Estimates, from a fitted model

Columns: ML-estimated Debye θ [K]; ML-estimated Young modulus [GPa]
ErCo6Al6: 534 240
Y4Al6V6Rh3: 345 137
LaV4Ru3Rh2W5: 316 239
EuCo1.97P1.94As0.06: 324 138
LuSi2Se: 316 119
CaBa2Si4: 283 61
Gd1.4FeMg3.6: 282 71
Rb2Co3Se4: 176 36.2